Approximate values: calculated results with some random noise added.

The value we adopt for the approximate r2SCAN energy of the highest saddle point for an impurity jump of vacancy-mediated indium diffusion on the nickel sublattice in cubic Ni (nickel) (No. 225, fcc) is 0.92 eV.
System: a film of TiGa3 on β-Ga2O3(001) (remark: this method failed its lab check); functional: approximate r2SCAN with HSE06 band edges; Schottky barrier height for holes: 4.1 eV.
Method: approximate r2SCAN+rVV10 with HSE06 band edges; property: valence band lineup (YOF measured from GaP); structure: YOF(0001) (R-3m) grown on GaP(111)B (F-43m); value: -2.5 eV.
Going by approximate r2SCAN, the energy of the highest saddle point for an impurity jump for Cr migration by the vacancy mechanism in Ta (Im-3m, bcc, on Ta's site, paired with a vacancy of Ta) should be 0.96 eV.
For reference, the approximate r2SCAN E_seg (relative to bulk AlAs) for an interstitial fluorine atom at the interface of AlAs grown on (001)-oriented GaAs (areal density 1.56 × 10¹⁴ cm⁻²) is about -0.16 eV.
[approximate HSE06] The trap level E_t − E_v (0/-) for a complex of a silicon dopant on a hafnium site and a hafnium vacancy defect in monoclinic HfZrO4 (HZO) (No. 7, ordered alloy) (remark: the host may rearrange around Si_Hf–v_Hf(0); the host may rearrange around Si_Hf–v_Hf(-1)) is about 1.39 eV.
In the approximate r2SCAN description of vacancy-mediated palladium diffusion on the nickel sublattice in cubic NiSi2 (nickel disilicide) (No. 225, fluorite-type) (remark: In r2SCAN the search met a form with two or more host atoms on other elements' sites, 2.0 eV under the path's top), the 3D migration energy barrier E_m is 3.2 eV.
